Predictions of a model fitted to DFT for real and hypothetical materials

Calculations on Cd and K on each other's sites in K2CdP2O7 (P21/c) (charge: 0) with ML-DFT-r2SCAN yield a formation energy of a pair of neighbouring anti-site defects of 1.57 eV.
With ML-DFT-r2SCAN, we obtain for the Ni_O–O_Ni double antisite in cubic Ni₂OZn (Fm-3m) (charge: 0) a formation energy of a pair of neighbouring anti-site defects of 3.01 eV.
With ML-DFT-r2SCAN, we obtain for the Co_Li–Li_Co double antisite in cubic Li₃Co (Fm-3m) (charge: 0) a formation energy of a pair of neighbouring anti-site defects of 0.59 eV.
Calculations on the Ba_Ca–Ca_Ba double antisite in tetragonal BaCa₂GaO₄F (I4/mcm) (charge: 0) with ML-DFT-r2SCAN yield a formation energy of a pair of neighbouring anti-site defects of 1.74 eV.
With ML-DFT-r2SCAN, we obtain for V and Ta on each other's sites in Ta2VN5 (Cmcm) (charge: 0) a formation energy of a pair of neighbouring anti-site defects of 0.33 eV.
Calculations on Sr and P on each other's sites in SrNi2AsP (I4mm) (charge: 0) with ML-DFT-r2SCAN yield a formation energy of a pair of neighbouring anti-site defects of 4.86 eV.
Calculations on the F_Zn–Zn_F double antisite in tetragonal CaZnF₄ (I4₁/amd) (charge: 0) with ML-DFT-r2SCAN yield a formation energy of a pair of neighbouring anti-site defects of 4.40 eV.
With ML-DFT-r2SCAN, we obtain for Se and Hf on each other's sites in Hf3Se (P42/n) (charge: 0) a formation energy of a pair of neighbouring anti-site defects of 2.99 eV.
With ML-DFT-r2SCAN, we obtain for Zn and Y on each other's sites in Y3Zn5 (Cmcm) (charge: 0) a formation energy of a pair of neighbouring anti-site defects of 2.08 eV.
With ML-DFT-r2SCAN, we obtain for the Ag_Cu–Cu_Ag double antisite in tetragonal AgCuP₂S₄ (I-42m) (charge: 0) a formation energy of a pair of neighbouring anti-site defects of 0.16 eV.
With ML-DFT-r2SCAN, we obtain for Ge and Pt on each other's sites in EuPt4Ge12 (Im-3) (charge: 0) a formation energy of a pair of neighbouring anti-site defects of 1.49 eV.
Calculations on Cd and Mg on each other's sites in MgCdSi2P4 (I-4) (charge: 0) with ML-DFT-r2SCAN yield a formation energy of a pair of neighbouring anti-site defects of -0.01 eV.
With ML-DFT-r2SCAN, we obtain for the Cr_Zn–Zn_Cr double antisite in monoclinic ZnCr₅Ge₃ (P2₁/m) (charge: 0) a formation energy of a pair of neighbouring anti-site defects of 0.72 eV.
Calculations on the Pd_Co–Co_Pd double antisite in tetragonal CoNiPd₂ (P4/mmm) (charge: 0) with ML-DFT-r2SCAN yield a formation energy of a pair of neighbouring anti-site defects of 0.15 eV.
With ML-DFT-r2SCAN, we obtain for Hf and Mn on each other's sites in HfMn4Ge6 (I-42m) (charge: 0) a formation energy of a pair of neighbouring anti-site defects of 1.24 eV.
With ML-DFT-r2SCAN, we obtain for the Bi_Hf–Hf_Bi double antisite in hexagonal HfBi₂ (P6₃/mmc) (charge: 0) a formation energy of a pair of neighbouring anti-site defects of 2.58 eV.
Calculations on the Fe_Sn–Sn_Fe double antisite in cubic Fe₃Sn₇ (Im-3m) (charge: 0) with ML-DFT-r2SCAN yield a formation energy of a pair of neighbouring anti-site defects of 2.09 eV.
With ML-DFT-r2SCAN, we obtain for the Cu_Ga–Ga_Cu double antisite in orthorhombic CuGa₂O(SeO₃)₃ (Pmna) (charge: 0) a formation energy of a pair of neighbouring anti-site defects of 0.14 eV.
With ML-r²SCAN+rVV10, we obtain for the Mo_Te–Te_Mo double antisite in hexagonal Mo₃Te₄ (P6₃/m) (charge: 0) a formation energy of a pair of neighbouring anti-site defects of 5.65 eV.
With ML-DFT-r2SCAN, we obtain for the Rh_Zn–Zn_Rh double antisite in monoclinic Ta₂Rh₄Zn₃ (C2/m) (charge: 0) a formation energy of a pair of neighbouring anti-site defects of 0.57 eV.
With ML-r²SCAN+rVV10, we obtain for Pb and S on each other's sites in PbTiS3 (Pnma) (charge: 0) a formation energy of a pair of neighbouring anti-site defects of 3.78 eV.
Calculations on a single Al ↔ V site swap in cubic V₃Ag₂Al₁₈ (Fd-3m) (charge: 0) with ML-DFT-r2SCAN yield a formation energy of a pair of neighbouring anti-site defects of 1.59 eV.
Calculations on the Cu_Zn–Zn_Cu double antisite in tetragonal CuZn₂LaS₄ (I-42m) (charge: 0) with ML-DFT-r2SCAN yield a formation energy of a pair of neighbouring anti-site defects of 0.17 eV.
Calculations on the Ag_Rb–Rb_Ag double antisite in tetragonal Rb₅Ag₄₂ (P4/mmm) (charge: 0) with ML-r²SCAN+rVV10 yield a formation energy of a pair of neighbouring anti-site defects of 1.67 eV.